orthorhombic LiYNi2Ge2 (space group Pmc21) by ML-r²SCAN → plasma frequency 3.51 eV
TaRuSb (space group F-43m), Au on Sb's site by ML-HSE06 (remark: further charges may be stable) → transition level above valence band (0/-1) 0.37 eV